Machine-learning estimates, not calculations

[estimated r2SCAN+rVV10] Ni3Sn4(001) grown on CsPbF3(110) (remark: this method failed a lab check: work of separation): ideal work of separation (W_sep) = 0.56 J m-2
[estimated r2SCAN+rVV10] Nb2Se(100) grown on Cr(100): ideal work of separation (W_sep) = 2.31 J m-2
[estimated r2SCAN+rVV10] Ru5Si3(100) grown on Zr3AlN(001): ideal work of separation (W_sep) = 4.38 J m-2
[estimated r2SCAN+rVV10] HfGe2(001) grown on LiPb(10-11): ideal work of separation (W_sep) = 1.32 J m-2
[estimated r2SCAN+rVV10] Ni2Ge(100) grown on BaNiF6(10-10) (remark: this method failed a lab check: work of separation): ideal work of separation (W_sep) = 1.26 J m-2
[estimated r2SCAN+rVV10] Pm-3m RbMnF3(100) on P-3m1 CaCd2P2(10-11): ideal work of separation (W_sep) = 0.78 J m-2
[estimated r2SCAN+rVV10] P42/n Nb3Si(110) on Fm-3m ScB12(110): ideal work of separation (W_sep) = 5.57 J m-2
[estimated r2SCAN+rVV10] AlGaAs2(001) [zincblende (100)] grown on PrOBr(001): ideal work of separation (W_sep) = 0.39 J m-2
[estimated r2SCAN+rVV10] Er(0001) grown on Li2S(111) (remark: this method failed a lab check: work of separation): ideal work of separation (W_sep) = 0.84 J m-2
[estimated r2SCAN+rVV10] Nb2GaC(0001) grown on ScAl3(111): ideal work of separation (W_sep) = 3.71 J m-2
[estimated r2SCAN+rVV10] Pm-3m BaMoO3(100) on Pm-3m HoHg(110): ideal work of separation (W_sep) = 2.53 J m-2
[estimated r2SCAN+rVV10] SnO(001) grown on RbLuS2(10-11): ideal work of separation (W_sep) = 0.2 J m-2
[estimated r2SCAN+rVV10] Mo3Ge(111) grown on TiO(20-1): ideal work of separation (W_sep) = 3.01 J m-2
[estimated r2SCAN+rVV10] YSF(10-10) grown on ThOTe(001): ideal work of separation (W_sep) = 0.31 J m-2
[estimated r2SCAN+rVV10] Na(110)/scheelite-type CaWO4(112) interface (remark: this method failed a lab check: a work of adhesion's change between two substrates): separation work = 0.65 J m-2
[estimated r2SCAN+rVV10] Li(110) grown on Y2BiO2(101): ideal work of separation (W_sep) = 1.49 J m-2
[estimated r2SCAN+rVV10] Y2C(0001) grown on Nb3Pt(111): ideal work of separation (W_sep) = 2.91 J m-2
[estimated r2SCAN+rVV10] Zr5Al3C(0001) grown on AuSn(0001): ideal work of separation (W_sep) = 3.12 J m-2
[estimated r2SCAN+rVV10] ScSi(010) grown on AgGaTe2(101) (remark: this method failed a lab check: work of separation): ideal work of separation (W_sep) = 1.37 J m-2
[estimated r2SCAN+rVV10] Sr(0001) grown on hexagonal ZnS(0001)B (remark: this method failed a lab check: work of separation): ideal work of separation (W_sep) = 1.67 J m-2
[estimated r2SCAN+rVV10] V3B2(100) grown on Ti3AlN(100): ideal work of separation (W_sep) = 4.54 J m-2
[estimated r2SCAN+rVV10] Ag(111) grown on Na3P(0001) (remark: this method failed a lab check: work of separation): ideal work of separation (W_sep) = 0.76 J m-2
[estimated r2SCAN+rVV10] Pm-3m TaIr3(100) on I41/a BaWO4(112) (remark: this method failed a lab check: work of separation): ideal work of separation (W_sep) = 1.42 J m-2
[estimated r2SCAN+rVV10] Pd2Ge(11-21) grown on monoclinic MoO2(010): ideal work of separation (W_sep) = 1.05 J m-2
[estimated r2SCAN+rVV10] VTc(111) grown on NbTe2(20-1): ideal work of separation (W_sep) = 2.08 J m-2
[estimated r2SCAN+rVV10] P6/mmm MgB2(0001) on Fm-3m TaC(100): ideal work of separation (W_sep) = 3.12 J m-2
[estimated r2SCAN+rVV10] Hf(0001)/orthorhombic perovskite-type LaScO3(100) interface (remark: this method failed a lab check: a work of adhesion's change between two substrates): separation work = 2.19 J m-2
[estimated r2SCAN+rVV10] ScPd3(111) grown on β-MoTe2(001): ideal work of separation (W_sep) = 1.45 J m-2
[estimated r2SCAN+rVV10] Pm-3m HfRu(100) on P4/mbm Nb3B2(100): ideal work of separation (W_sep) = 5.92 J m-2
[estimated r2SCAN+rVV10] MoP(10-11) grown on Na3OCl(110) (remark: this method failed a lab check: work of separation): ideal work of separation (W_sep) = 1.18 J m-2
[estimated r2SCAN+rVV10] Pa-3 MgTe2(100) on I4/mmm Rb2CaH4(001): ideal work of separation (W_sep) = 0.22 J m-2
[estimated r2SCAN+rVV10] LiH(100) grown on ilmenite-type CaSnO3(10-14): ideal work of separation (W_sep) = 0.85 J m-2